## TiCuSn (I4/mmm)
ML-r2SCAN results
elastic constant (C12): 98 GPa

## Zn6InGa2Ag3Se12 (P-1, No. 2)
ML-r2SCAN results
elastic constant (C12): 43 GPa

## Si2MgRh4Ga (Cmcm)
ML-r2SCAN results
elastic constant (C12): 142 GPa

## Cu4Au3Sn (I4/mmm, No. 139)
ML-r2SCAN results
elastic constant (C12): 102 GPa

## YCrGe3 (P6_3/mmc, No. 194)
ML-r2SCAN results
elastic constant (C12): 65 GPa

## SrNi4F12 (Im-3, No. 204)
ML-r2SCAN results
elastic constant (C12): 41 GPa

## TiNb2Si6 (C222, No. 21)
ML-r2SCAN results
elastic constant (C12): 69 GPa

## Pd5MgTe (P4/mmm)
ML-r2SCAN results
elastic constant (C12): 111 GPa

## SrBON (P2_1/c, No. 14)
ML-r2SCAN results
elastic constant (C12): 59 GPa

## Sr2RhAs (Amm2)
ML-r²SCAN+rVV10 results
elastic constant (C12): 30 GPa

## Zr7PdTaO8 (F-43m, No. 216)
ML-r2SCAN results
elastic constant (C12): 127 GPa

## CdZnAsF6 (P-31c)
ML-r²SCAN+U results
elastic constant (C12): 74 GPa

## Sr4PdCu3 (P-6m2)
ML-r2SCAN results
elastic constant (C12): 25 GPa

## Sr5K3 (I4/mcm)
ML-r2SCAN results
elastic constant (C12): 5 GPa

## BaMgAu4In2 (R-3m, No. 166)
ML-r2SCAN results
elastic constant (C12): 61 GPa

## ordered Cd0.5Hg3.5Bi2Au7S14 (Amm2, No. 38)
ML-r²SCAN+rVV10 results
elastic constant (C12): 34 GPa

## NbVAg4 (C2/m)
ML-r2SCAN results
elastic constant (C12): 94 GPa

## BaAc2S4 (Pnma)
ML-r²SCAN+rVV10 results
elastic constant (C12): 35 GPa

## K4MgP14 (P2/c, No. 13)
ML-r2SCAN results
elastic constant (C12): 9 GPa

## tungsten monoboride (I4_1/amd, No. 141)
ML-r2SCAN results
elastic constant (C12): 225 GPa

## LaRhIn2 (Cmmm)
ML-r2SCAN results
elastic constant (C12): 59 GPa

## AuNiP2 (Pmc2_1, No. 26)
ML-r2SCAN results
elastic constant (C12): 95 GPa

## Zr2Mn17 (Cm, No. 8)
ML-r2SCAN results
elastic constant (C12): 19 GPa

## Ba5Na6Cr2P3H3O21 (P-1)
ML-r2SCAN results
elastic constant (C12): 38 GPa

## NiZn3 (Imm2, No. 44)
ML-r2SCAN results
elastic constant (C12): 95 GPa

## Si20H32Ag2N6O6P2 (P-1, No. 2)
ML-r²SCAN+rVV10 results
elastic constant (C12): 10 GPa

## Ir2In3 (P4/mmm, No. 123)
ML-r2SCAN results
elastic constant (C12): 107 GPa

## Zr3CoPtAuMg3 (P-6, No. 174)
ML-r2SCAN results
elastic constant (C12): 73 GPa

## Sc2NiGeAl4 (Amm2, No. 38)
ML-r2SCAN results
elastic constant (C12): 82 GPa

## Ba2AgNi4Zn3 (P-4m2, No. 115)
ML-r2SCAN results
elastic constant (C12): 37 GPa

## CrSnNbO6 (P4_2nm, No. 102)
ML-r²SCAN+U results
elastic constant (C12): 198 GPa

## Y2C3Sb (Pc, No. 7)
ML-r2SCAN results
elastic constant (C12): 42 GPa